Estimates from a network trained on simulations for materials that may not exist (not simulated directly)

According to ML-r²SCAN, ErIrBe4 [F-43m] (at T = 300 K) has a monoisotopic lattice thermal conductivity of 6 W m⁻¹ K⁻¹. At the ML-r²SCAN level, RbLu(PO4)F [C2/m] (at T = 300 K) shows a monoisotopic lattice thermal conductivity of 1.9 W m⁻¹ K⁻¹.